Estimates from a network trained on simulations for real and hypothetical materials (not first-principles results):

With ML-r²SCAN with hybrid band edges, we obtain for a-NTaO5 on top of single-layer tungsten diselenide (remark: a learned potential made the glass; this method failed a lab check) an electron barrier of -0.2 eV.